Machine-learning estimates, not calculations

At the estimated DFT-HSE06 level, an iron–sodium defect pair (Fe$_\text{i}$–Na$_\text{i}$) in rutile SnO$_{2}$ (P4$_{2}$/mnm, no. 136) (remark: shallow levels aren't counted) shows an ε(3+/2+) − E$_{v}$ of 1.57 eV. According to ML-DFT-HSE06, Be on Mo's site next to Cl on S's site in 2H-MoS2 (P63/mmc) (remark: shallow levels aren't counted) has an ε(0/-) − E$_{v}$ of 0.16 eV. According to ML-DFT-HSE06, a silicon–vacancy defect pair (Si$_\text{Zn}$–V$_\text{Zn}$) in InGaZnO$_{4}$ (P2/m, no. 10) (ordered alloy phase) (remark: shallow levels aren't counted) has an ε(+/0) − E$_{v}$ of 0.65 eV. According to ML-estimated DFT-HSE06, a calcium–copper defect pair (Ca$_\text{Ga}$–Cu$_\text{i}$) in monoclinic Ga$_{2}$O$_{3}$ (remark: shallow levels aren't counted) has an ε(+/0) − E$_{v}$ of 2.28 eV. According to ML-predicted DFT-HSE06, a zinc–vacancy defect pair (Zn$_\text{Y}$–V$_\text{O}$) in cubic Y$_{2}$O$_{3}$ (Ia$\bar{3}$, no. 206) (remark: shallow levels aren't counted) has an ε(-/2-) − E$_{v}$ of 5.16 eV. At the ML-DFT-HSE06 level, Ti on Ga's site next to interstitial O in wurtzite GaN (P63mc) (remark: shallow levels aren't counted) shows an ε(+/-) − E$_{v}$ of 2.1 eV. According to ML-estimated DFT-HSE06, a complex of a nickel substitutional on hafnium and a vanadium interstitial defect in HfO$_{2}$ (Pca2$_{1}$, no. 29) (remark: shallow levels aren't counted) has an ε(4-/5-) − E$_{v}$ of 5.9 eV. According to surrogate DFT-HSE06, a copper–iodine defect pair (Cu$_\text{C}$–I$_\text{C}$) in C (Fd$\bar{3}$m, no. 227) (remark: shallow levels aren't counted) has an ε(0/-) − E$_{v}$ of 3.41 eV. At the ML-predicted DFT-HSE06 level, Nb on Zr's site next to S on O's site in monoclinic ZrO2 (P21/c) (remark: shallow levels aren't counted) shows an ε(0/-) − E$_{v}$ of 4.28 eV. At the ML-DFT-HSE06 level, Ga on O's site next to Ge on Si's site in alpha-quartz SiO2 (P3221) (remark: shallow levels aren't counted) shows an ε(2+/+) − E$_{v}$ of 2.07 eV. According to estimated DFT-HSE06, a hafnium–potassium defect pair (Hf$_\text{Al}$–K$_\text{Al}$) in α-Al$_{2}$O$_{3}$ (remark: shallow levels aren't counted) has an ε(0/-) − E$_{v}$ of 1.55 eV. According to ML-predicted DFT-HSE06, a titanium–vacancy defect pair (Ti$_\text{Zr}$–V$_\text{Zr}$) in zircon (ZrSiO$_{4}$) (remark: shallow levels aren't counted) has an ε(2-/4-) − E$_{v}$ of 2.04 eV. According to surrogate DFT-HSE06, a carbon–lithium defect pair (C$_\text{Mg}$–Li$_\text{i}$) in rock-salt MgO (remark: shallow levels aren't counted) has an ε(2-/4-) − E$_{v}$ of 6.3 eV. At the ML-estimated DFT-HSE06 level, Li on Ti's site next to Zn on Ti's site in rutile TiO2 (P42/mnm) (remark: shallow levels aren't counted) shows an ε(0/-) − E$_{v}$ of 0.33 eV. At the ML-predicted DFT-HSE06 level, an indium–oxygen defect pair (In$_\text{Ge}$–O$_\text{i}$) in alpha-quartz GeO$_{2}$ (remark: shallow levels aren't counted) shows an ε(2+/+) − E$_{v}$ of 0.06 eV. According to estimated DFT-HSE06, an iodine–hydrogen defect pair (I$_\text{Te}$–H$_\text{i}$) in ZnTe (F$\bar{4}$3m, no. 216) (remark: shallow levels aren't counted) has an ε(2+/0) − E$_{v}$ of 0.68 eV. At the estimated DFT-HSE06 level, a fluorine–scandium defect pair (F$_\text{Si}$–Sc$_\text{Si}$) in 4H-SiC (P6$_{3}$mc, no. 186) (remark: shallow levels aren't counted) shows an ε(0/-) − E$_{v}$ of 2.16 eV. At the ML-predicted DFT-HSE06 level, a tungsten–copper defect pair (W$_\text{Si}$–Cu$_\text{i}$) in Si$_{2}$N$_{2}$O (Cmc2$_{1}$, no. 36) (remark: shallow levels aren't counted) shows an ε(+/0) − E$_{v}$ of 4.15 eV. At the surrogate DFT-HSE06 level, a phosphorus–potassium defect pair (P$_\text{Ge}$–K$_\text{i}$) in α-Ge (remark: shallow levels aren't counted) shows an ε(2+/0) − E$_{v}$ of 0.54 eV. According to ML-estimated DFT-HSE06, a tellurium–nickel defect pair (Te$_\text{P}$–Ni$_\text{i}$) in zinc-blende GaP (remark: shallow levels aren't counted) has an ε(2+/+) − E$_{v}$ of 0.09 eV. According to ML-DFT-HSE06, an antimony–titanium defect pair (Sb$_\text{Zr}$–Ti$_\text{Zr}$) in HfZrO$_{4}$ (Pc, no. 7) (ordered alloy phase) (remark: shallow levels aren't counted) has an ε(3-/4-) − E$_{v}$ of 5.54 eV. At the ML-DFT-HSE06 level, a complex of an oxygen vacancy and a vanadium interstitial defect in ceria (CeO$_{2}$) (Fm$\bar{3}$m, no. 225) (remark: shallow levels aren't counted) shows an ε(0/-) − E$_{v}$ of 3.44 eV. According to ML-DFT-HSE06, a carbon–calcium defect pair (C$_\text{Si}$–Ca$_\text{Si}$) in beta-Si$_{3}$N$_{4}$ (P6$_{3}$/m, no. 176) (remark: shallow levels aren't counted) has an ε(2-/4-) − E$_{v}$ of 5.1 eV. According to ML-estimated DFT-HSE06, a molybdenum–vacancy defect pair (Mo$_\text{La}$–V$_\text{Al}$) in rhombohedral LaAlO$_{3}$ (remark: shallow levels aren't counted) has an ε(0/-) − E$_{v}$ of 2.5 eV. According to surrogate DFT-HSE06, a nickel–antimony defect pair (Ni$_\text{B}$–Sb$_\text{B}$) in h-BN (P6$_{3}$/mmc, no. 194) (remark: shallow levels aren't counted) has an ε(2+/+) − E$_{v}$ of 0.49 eV. At the ML-estimated DFT-HSE06 level, a sulfur–strontium defect pair (S$_\text{O}$–Sr$_\text{In}$) in cubic In$_{2}$O$_{3}$ (remark: shallow levels aren't counted) shows an ε(3+/+) − E$_{v}$ of 1.33 eV. At the surrogate DFT-HSE06 level, a carbon–cobalt defect pair (C$_\text{i}$–Co$_\text{i}$) in cubic BAs (F$\bar{4}$3m, no. 216) (remark: shallow levels aren't counted) shows an ε(+/0) − E$_{v}$ of 1.45 eV. According to ML-predicted DFT-HSE06, a beryllium–chlorine defect pair (Be$_\text{Ga}$–Cl$_\text{i}$) in cubic GaSb (remark: shallow levels aren't counted) has an ε(-/2-) − E$_{v}$ of 0.67 eV. At the estimated DFT-HSE06 level, Sc on Si's site next to a vacancy of Si in diamond cubic Si (Fd-3m) (remark: shallow levels aren't counted) shows an ε(-/2-) − E$_{v}$ of 1.12 eV. At the ML-predicted DFT-HSE06 level, a hafnium–vacancy defect pair (Hf$_\text{Sc}$–V$_\text{O}$) in cubic Sc$_{2}$O$_{3}$ (Ia$\bar{3}$, no. 206) (remark: shallow levels aren't counted) shows an ε(-/2-) − E$_{v}$ of 5.61 eV.